Estimates for ideal, clean interfaces

ML-r²SCAN+rVV10 run on Pt3Sn(111)–ZnF2(110) (rutile structure) interface (remark: this method failed a lab check: a work of adhesion's change between two substrates) finished: interface separation energy = 0.77 J m-2
ML-r²SCAN+rVV10 run on ZrMo2(110) [Fd-3m]/ThTe(110) [Pm-3m] finished: work of separation per unit area = 2.9 J m-2
ML-r²SCAN+rVV10 run on Pm-3m ScF3(100) on F-43m BeS(110) finished: work of separation per unit area = 0.82 J m-2
ML-r²SCAN+rVV10 run on TiO2(112) [I41/amd]/BaO(100) [Fm-3m] finished: work of separation per unit area = 0.67 J m-2
ML-r²SCAN+rVV10 run on Co2Al9(001) [P21/c]/LaS(100) [Fm-3m] finished: work of separation per unit area = 1.55 J m-2
ML-r²SCAN+rVV10 run on MoTe2(0001) [P63/mmc]/InSiTe3(0001) [P-31m] finished: work of separation per unit area = 0.31 J m-2
ML-r²SCAN+rVV10 run on CaO2(001) [I4/mmm]/Ba2ZnSb2(010) [Ibam] finished: work of separation per unit area = 1.47 J m-2
ML-r²SCAN+rVV10 run on Ta3Al2C(100) [P4132]/FeAl6(111) [Cmcm] finished: work of separation per unit area = 3.5 J m-2
ML-r²SCAN+rVV10 run on P63/mmc La(0001) on P42/mnm TaO2(101) finished: work of separation per unit area = 2.13 J m-2
ML-r²SCAN+rVV10 run on NaF(100) [Fm-3m]/Ba4As2O(001) [I4/mmm] finished: work of separation per unit area = 0.38 J m-2
ML-r²SCAN+rVV10 run on TiAl(110) [P4/mmm]/NdPt2(111) [Fd-3m] finished: work of separation per unit area = 3.18 J m-2
ML-r²SCAN+rVV10 run on CaMg2Bi2(0001) [P-3m1]/BaSiF6(11-20) [R-3m] finished: work of separation per unit area = 0.51 J m-2
ML-r²SCAN+rVV10 run on FeNi(100) [P4/mmm]/BaTiO3(110) [P4mm] (remark: this method failed a lab check: work of separation) finished: work of separation per unit area = 1.53 J m-2
ML-r²SCAN+rVV10 run on Co(0001) [P63/mmc]/C(100) [Fd-3m] (remark: this method failed a lab check: work of separation) finished: work of separation per unit area = 5.3 J m-2
ML-r²SCAN+rVV10 run on Ag(110) [Fm-3m]/CoO(100) [Fm-3m] (remark: this method failed a lab check: work of separation) finished: work of separation per unit area = 1.22 J m-2
ML-r²SCAN+rVV10 run on TiS2(0001) [P-3m1]/BaZnOS(110) [Cmcm] finished: work of separation per unit area = 0.6 J m-2
ML-r²SCAN+rVV10 run on Fm-3m KH(100) on P-4m2 Ga2AsP(001) [zincblende (100)] finished: work of separation per unit area = 0.84 J m-2
ML-r²SCAN+rVV10 run on C2/c Cu6Sn5(100) on F-43m AlAs(110) (remark: this method failed a lab check: work of separation) finished: work of separation per unit area = 1.06 J m-2
ML-r²SCAN+rVV10 run on P63/mcm Zr5Al3C(10-10) on P63/mmc Zr3Al3C5(0001) finished: work of separation per unit area = 2.55 J m-2
ML-r²SCAN+rVV10 run on Pd3Sn(100) [Pm-3m]/Ag(100) [Fm-3m] finished: work of separation per unit area = 3.38 J m-2
ML-r²SCAN+rVV10 run on MoO2(10-1) [P21/c]/Pd3Sn(111) [Pm-3m] finished: work of separation per unit area = 1.15 J m-2
ML-r²SCAN+rVV10 run on Pnna SnWO4(010) on I-42d AgAlTe2(110) finished: work of separation per unit area = 0.21 J m-2
ML-r²SCAN+rVV10 run on ZrGeO4(112) [I41/a]/RbDyO2(0001) [R-3m] finished: work of separation per unit area = 0.57 J m-2
ML-r²SCAN+rVV10 run on BaSe3(100) [P-421m]/SrS(100) [Fm-3m] finished: work of separation per unit area = 0.39 J m-2